{"formula": "Zr2WO7", "sg": "C2", "case": "(001) surface, from the bulk band edges", "xc": "ML-r2SCAN", "ionization potential [eV]": 8.36}
{"formula": "(100)-oriented Cr18Ga2At30Ir surface", "sg": "Aem2", "case": "from the bulk band edges", "xc": "ML-r²SCAN+rVV10", "ionization potential [eV]": 4.68}
{"formula": "(10-3)-oriented BiScTe3 surface", "sg": "P2_1/m", "case": "from the bulk band edges", "xc": "ML-HSE06", "ionization potential [eV]": 5.34}
{"formula": "(110)-oriented ordered In0.5Sc0.5N surface", "sg": "I-42d", "case": "from the bulk band edges", "xc": "ML-HSE06", "ionization potential [eV]": 5.23}
{"formula": "(100)-oriented SiO2 surface", "sg": "P4_12_12", "case": "from the bulk band edges", "xc": "ML-HSE06", "ionization potential [eV]": 9.75}
{"formula": "Ca3Al2P4", "sg": "P21/c", "case": "(001) surface, from the bulk band edges", "xc": "ML-r2SCAN", "ionization potential [eV]": 4.24}
{"formula": "(100)-oriented WO2 surface", "sg": "Pna2_1", "case": "from the bulk band edges", "xc": "ML-HSE06", "ionization potential [eV]": 5.09}
{"formula": "(310)-oriented K2Zr2Se13 surface", "sg": "Cmc2_1", "case": "from the bulk band edges", "xc": "ML-r²SCAN+rVV10", "ionization potential [eV]": 5.14}
{"formula": "(010)-oriented MgAl4S7 surface", "sg": "Pmn2_1", "case": "from the bulk band edges", "xc": "ML-HSE06", "ionization potential [eV]": 7.57}
{"formula": "Sn2O2F3", "sg": "C2/c", "case": "(001) surface, from the bulk band edges", "xc": "ML-HSE06", "ionization potential [eV]": 6.68}
{"formula": "FrMn4O8", "sg": "C2/m", "case": "(10-2) surface, from the bulk band edges", "xc": "ML-r²SCAN+U", "ionization potential [eV]": 5.22}
{"formula": "(100)-oriented ordered Zn0.75Hg0.25Te surface", "sg": "P-43m", "case": "from the bulk band edges", "xc": "ML-HSE06", "ionization potential [eV]": 5.32}
{"formula": "(101)-oriented HfTlGaAg2S5 surface", "sg": "I4/mcm", "case": "from the bulk band edges", "xc": "ML-r²SCAN+rVV10", "ionization potential [eV]": 5.55}
{"formula": "NiMoO4", "sg": "P2/c", "case": "(010) surface, from the bulk band edges", "xc": "ML-r2SCAN", "ionization potential [eV]": 6.75}
{"formula": "(011)-oriented Tl2SiS3 surface", "sg": "P-1", "case": "from the bulk band edges", "xc": "ML-HSE06", "ionization potential [eV]": 5.45}
{"formula": "(011)-oriented CaSn2O4 surface", "sg": "Imma", "case": "from the bulk band edges", "xc": "ML-HSE06", "ionization potential [eV]": 3.63}
{"formula": "(110)-oriented TlGaTe2 surface", "sg": "I4/mcm", "case": "from the bulk band edges", "xc": "ML-HSE06", "ionization potential [eV]": 4.42}
{"formula": "Sr2Cu3FeO5", "sg": "Cmcm", "case": "(011) surface, from the bulk band edges", "xc": "ML-HSE06", "ionization potential [eV]": 4.84}
{"formula": "SiB2S", "sg": "I-42d", "case": "(102) surface, from the bulk band edges", "xc": "ML-HSE06", "ionization potential [eV]": 5.67}
{"formula": "(101)-oriented chalcopyrite In0.5Ga0.5Sb surface", "case": "from the bulk band edges", "xc": "ML-HSE06", "ionization potential [eV]": 4.58}
{"formula": "Ba2OSe", "sg": "Pmmn", "case": "(100) surface, from the bulk band edges", "xc": "ML-r2SCAN", "ionization potential [eV]": 3.86}
{"formula": "NaLa2HO3", "sg": "Immm", "case": "(001) surface, from the bulk band edges", "xc": "ML-HSE06", "ionization potential [eV]": 4.74}
{"formula": "(010)-oriented Sc2Mn4O9 surface", "sg": "P2/c", "case": "from the bulk band edges", "xc": "ML-r²SCAN+U", "ionization potential [eV]": 5.76}
{"formula": "(100)-oriented Sr2NiF6 surface", "sg": "P2_1/c", "case": "from the bulk band edges", "xc": "ML-r²SCAN+U", "ionization potential [eV]": 6.71}